{"compound": "(100) Pd3InAs3 surface", "space_group": "Pbcm", "method": "ML-r²SCAN", "work function Φ [eV]": 4.8}
{"compound": "(001) Hf4Mg2Si3B8 surface", "space_group": "Pmmn", "method": "ML-GGA-PBEsol", "work function Φ [eV]": 3.7}
{"compound": "Ti2Be17", "space_group": "P63/mmc", "system": "(0001) surface", "method": "ML-r²SCAN", "work function Φ [eV]": 4.9}
{"compound": "(101) VRu2Ir surface", "space_group": "P1", "method": "ML-r²SCAN", "work function Φ [eV]": 4.6}